Machine-learning estimates, not calculations

We ran surrogate HSE on a sulfur substitutional on oxygen neighboring a magnesium substitutional on tin in rutile SnO2 and found that its binding energy (positive if they attract) (Mg_Sn(0) + S_O(+2) → Mg_Sn–S_O(+2)) is 3.92 eV. When interstitial nitrogen (N_i) diffusion in rutile GeO2 (P42/mnm, No. 136) (q=+3) is calculated with ML-HSE, the migration barrier is 1.14 eV. When a germanium substitutional on cerium neighboring a beryllium substitutional on cerium in ceria (CeO2) (Fm-3m, No. 225) is calculated with ML-estimated HSE (remark: shallow levels aren't counted), the transition level above valence band (+1/0) is 0.88 eV. We ran ML-HSE on F on C's site next to interstitial Na in C (Fd-3m) and found that its binding energy (positive if they attract) (between neutral defects) is 5.26 eV. When a vanadium substitutional on silicon neighboring a bismuth substitutional on carbon in 4H-SiC is calculated with ML-estimated HSE, the binding energy (positive if they attract) (Fermi level at mid-gap) is 1.06 eV. We ran surrogate HSE on Ca on Ga's site next to Sc on Ga's site in beta-Ga2O3 (C2/m) and found that its binding energy (positive if they attract) (Fermi level at mid-gap) is 0.05 eV. We ran ML-estimated HSE on zinc at a substitutional site neighboring barium at a substitutional site in Si and found that its binding energy (positive if they attract) (Fermi level at the valence band's top) is 2.3 eV. We ran estimated HSE on beryllium at an interstitial site neighboring a gallium substitutional on molybdenum in 2H-MoS2 and found that its binding energy (positive if they attract) (Ga_Mo(-2) + Be_i(+1) → Ga_Mo–Be_i(-1)) is 2.53 eV. When a tungsten substitutional on indium neighboring a boron substitutional on indium in c-In2O3 is calculated with ML-estimated HSE, the binding energy (positive if they attract) (B_In(0) + W_In(+3) → B_In–W_In(+3)) is 0.6 eV. We ran estimated r²SCAN on interstitial molybdenum (Mo_i) diffusion in GaP (q=+1) and found that its migration barrier is 1.17 eV. When Cr migration by the interstitial mechanism in Ge (Fd-3m) (diamond-cubic, charge 0) is calculated with ML-predicted HSE, the migration barrier is 0.61 eV. We ran ML-predicted HSE on Si on B's site next to interstitial Na in h-BN (P63/mmc) and found that its binding energy (positive if they attract) (between neutral defects) is 3.01 eV. We ran ML-predicted HSE on Cu on Ga's site next to Ti on Ga's site in zinc-blende GaAs (F-43m) and found that its binding energy (positive if they attract) (between neutral defects) is 0.88 eV. We ran ML-predicted HSE on an yttrium substitutional on silicon neighboring an aluminum substitutional on silicon in beta-Si3N4 (remark: shallow levels aren't counted) and found that its transition level above valence band (+1/0) is 0.14 eV. We ran surrogate HSE on Al on Hf's site next to a vacancy of Hf in monoclinic HfO2 (P21/c) and found that its binding energy (positive if they attract) (between neutral defects) is 1.17 eV. We ran ML-estimated HSE on Pt migration by the interstitial mechanism in MgO (Fm-3m) (rock-salt, charge +2) and found that its migration barrier is 1.31 eV. We ran ML-HSE on a bromine substitutional on nitrogen neighboring a barium substitutional on gallium in GaN and found that its binding energy (positive if they attract) (Fermi level at the conduction band's bottom) is 0.77 eV. When interstitial cobalt (Co_i) diffusion in tetragonal ZrO2 (P42/nmc, No. 137) (q=0) is calculated with ML-predicted HSE, the migration barrier is 1.46 eV. We ran ML-HSE on antisite sulfur on the tungsten sublattice neighboring a lanthanum substitutional on tungsten in 2H-WS2 and found that its binding energy (positive if they attract) (La_W(-1) + S_W(0) → La_W–S_W(-1)) is 0.88 eV. We ran estimated HSE on a phosphorus substitutional on nitrogen neighboring a manganese substitutional on aluminum in AlN (remark: shallow levels aren't counted) and found that its transition level above valence band (0/-1) is 2.86 eV. We ran ML-estimated HSE on a nitrogen substitutional on oxygen neighboring a chlorine substitutional on oxygen in rutile (TiO2) and found that its binding energy (positive if they attract) (Fermi level at the host's own trapped hole's level) is -0.58 eV. When cobalt at an interstitial site neighboring a nitrogen substitutional on oxygen in alpha-Al2O3 (R-3c, No. 167) is calculated with ML-HSE, the binding energy (positive if they attract) (Fermi level at mid-gap) is 1.21 eV. When interstitial sulfur (S_i) diffusion in CdTe (q=0) is calculated with ML-estimated r²SCAN, the migration barrier is 0.55 eV. When the germanium–vacancy pair moving on the beryllium sublattice in wurtzite BeO (P63mc, No. 186) (q=-2) is calculated with ML-estimated HSE, the migration barrier is 2.26 eV. We ran ML-estimated HSE on C on P's site next to interstitial O in zinc-blende InP (F-43m) (remark: shallow levels aren't counted) and found that its transition level below conduction band (+2/-1) is 1.25 eV. We ran ML-estimated r²SCAN on interstitial tin (Sn_i) diffusion in rhombohedral AlLaO3 (R-3c, No. 167) (q=+4) and found that its migration barrier is 2.2 eV. We ran ML-estimated HSE on interstitial vanadium diffusion in hexagonal La2O3 (P-3m1, No. 164) (q=0) and found that its migration barrier is 1.28 eV. When a manganese substitutional on zinc neighboring a lanthanum substitutional on zinc in zincblende ZnS (F-43m, No. 216) is calculated with surrogate HSE (remark: shallow levels aren't counted), the transition level above valence band (+1/0) is 2.26 eV. When Sc on B's site next to Si on B's site in cubic BAs (F-43m) is calculated with ML-HSE, the binding energy (positive if they attract) (Fermi level at mid-gap) is 0.02 eV. When B on W's site next to Ge on W's site in 2H-WSe2 (P63/mmc) is calculated with surrogate HSE, the binding energy (positive if they attract) (B_W(0) + Ge_W(0) → B_W–Ge_W(0)) is 0.23 eV. We ran ML-estimated HSE on antisite silicon on the nitrogen sublattice neighboring a sulfur substitutional on nitrogen in sinoite (Si2N2O) and found that its binding energy (positive if they attract) (between neutral defects) is 3.44 eV. When interstitial bromine (Br_i) diffusion in α-quartz SiO2 (P3221, No. 154) (q=+1) is calculated with ML-r²SCAN, the migration barrier is 0.51 eV.